Read every value below as a machine-learned estimate of what the stated method would give, not as a calculation or measurement. Some random noise has been added.

Within estimated r2SCAN+rVV10, the work of separation after relaxation for Pb(001) on RhSi(110) (FeSi structure) with 3.2 atoms of P per square nanometre trapped beneath the film (remark: this method has passed no lab check, and failed one on pairs that react) comes to about 0.8 J/m2.
Applied to Nb(110) bonded to zircon-type HfSiO4(101) with an amount of Mg equivalent to 0.86 ML in between (remark: this method failed a lab check: a work of adhesion's change between two substrates), estimated r2SCAN+rVV10 gives the relaxed work of adhesion as about 1.4 J/m2.
The estimated r2SCAN result for the work of adhesion (energy per area to part the interface into relaxed surfaces, leaving the impurity where the energy is lower) of NiAl(110)/rhombohedral oxyfluoride-type YOF(0001) with F at a coverage of 1/3 ML between film and substrate (remark: not checked against measurements) is 0.4 J/m2.
For Ru(0001) bonded to TiO2(110) (rutile structure) with an amount of Mg equivalent to 0.67 ML in between (remark: not checked against measurements), we find the estimated r2SCAN interfacial work of separation to be 2.3 J/m2.
The estimated r2SCAN+rVV10 prediction for the relaxed work of separation (impurity left on the energetically preferred surface) of a layer of Os(0001) on a substrate of PbF2(110) (fluorite structure) with Cl at 5.1 atoms per nm² sandwiched between them (remark: this method failed a lab check: a work of adhesion's change between two substrates) is 0.3 J/m².
For Ta(110) deposited over 6.4e14 O atoms per square centimetre on Ni2Si(100) (Co2Si structure) (remark: not checked against measurements), the estimated r2SCAN impurity-modified work of separation is about 1.2 J/m².
Property: relaxed film-substrate work of separation; system: Cu3Au(111) in contact with Co-ended FeSi-type CoSi(111) across an interface containing 6.0 atoms of Ti per square nanometre (remark: not checked against measurements); estimated r2SCAN value: about 2.67 J/m2.
Density functional theory with estimated r2SCAN puts the work of adhesion (energy per area to part the interface into relaxed surfaces, leaving the impurity where the energy is lower) for Pd(111)/wolframite-type ZnWO4(010) with Si at a dose of 5.8e14 cm^-2 between film and substrate (remark: not checked against measurements) at 0.5 J/m².
This section concerns an interface holding F at an areal density of 12.1 nm^-2 between V(110) and YOF(0001) (rhombohedral oxyfluoride structure) (remark: this method failed a lab check: a work of adhesion's change between two substrates), whose relaxed interfacial work of separation in estimated r2SCAN+rVV10 is 0.3 J/m2.
Density functional theory with estimated r2SCAN+rVV10 puts the film-substrate work of separation (including relaxation, with the impurity remaining on the surface where it is more stable) for Ga(010) on rutile-type TiO2(110) with 1.0e15 atoms/cm² of Al where the two meet (remark: this method failed a lab check: a work of adhesion's change between two substrates) at 1.7 J/m².
Method: estimated r2SCAN+rVV10; property: work of separation after relaxation; structure: NiAl(110)/WSi2(001) (molybdenum disilicide structure) with a sheet density of 6.1e14 N atoms per cm² between film and substrate (remark: this method has passed no lab check, and failed one on pairs that react); value: 2.96 J/m².
Q: What is the estimated r2SCAN+rVV10 work of separation after relaxation for Pd(111)/Si2N2O(110) (sinoite structure) with Ti impurities at 1.2e15 cm⁻² between film and substrate (remark: this method failed its lab check)? A: 2.7 J/m².
[estimated r2SCAN] The work of separation for K(110) on rock salt-type TiC(110) with 1.3e15 atoms/cm² of O trapped beneath the film (remark: not checked against measurements) is about 1.65 J/m².
